Values estimated by a neural network for possibly hypothetical materials:

Formula  Symmetry  Method  Reflectance at 650 nm [%]
Ta₂As  #58  ML-DFT-r2SCAN  55.1
Au₉In₂Ag  #123  ML-DFT-r2SCAN  80.8
Zr₂Al₃B₃W₃Au₉  #12  ML-DFT-r2SCAN  55.7
Fe₂NiPt₁₅Au₆  #25  ML-DFT-r2SCAN  70.2
CsSn₃Se₆  #162  ML-r²SCAN+rVV10  23.2
V3CoPt4  P4/mmm  ML-DFT-r2SCAN  62.2
La₃Rh₉P₂  #164  ML-DFT-r2SCAN  55.0
Bi₃BP₆Pt₂₅Rh₃  #12  ML-DFT-r2SCAN  61.0
MnNiRuAl  F-43m  ML-DFT-r2SCAN  54.8
Sr₂Pd₄InSb₃  #115  ML-r²SCAN+rVV10  63.1
Hf₂₀V₂Cr₃Bi₁₀  #140  ML-DFT-r2SCAN  52.4
Li₄Zr₇Ti₅₈Pb₂C₆  #99  ML-DFT-r2SCAN  54.5
MgV₂B₆  #166  ML-DFT-r2SCAN  53.9
ScRuB₂  #62  ML-DFT-r2SCAN  51.9
HfPdSe₂  #166  ML-DFT-r2SCAN  39.0
Y₂ScTi₃Mo₉Pd₆  #166  ML-DFT-r2SCAN  61.8
Mg₂MnNbNiO₂  #6  ML-DFT-r2SCAN  42.5
UCuSi  #109  ML-DFT-r2SCAN  51.1
Y₃Ga₄Pt₇Rh₁₀  #87  ML-DFT-r2SCAN  63.5
Nb₈Co₃Ni₃As₃Pd  #189  ML-DFT-r2SCAN  54.6
Pd₉Cu₂Au  #123  ML-DFT-r2SCAN  70.4
Hf₂Zr₆SeN₅  #36  ML-DFT-r2SCAN  56.8
CsTi₂CoPt₉  #38  ML-DFT-r2SCAN  58.6
Ba2V2Ga  P-6m2  ML-DFT-r2SCAN  48.7
ZnScMg₂Pd₄  #166  ML-DFT-r2SCAN  59.7
Cr₂Ni₂BC  #129  ML-DFT-r2SCAN  59.9
RhPt₅  #164  ML-DFT-r2SCAN  78.0
CoCaSn  P-6m2  ML-DFT-r2SCAN  51.8
Ni₅Ge₂Bi₂  #12  ML-DFT-r2SCAN  59.2
Y₂CuIn₃  #25  ML-DFT-r2SCAN  53.8
YScGe4In2  R-3m  ML-DFT-r2SCAN  64.4
Zr₂SnGe  #11  ML-DFT-r2SCAN  50.4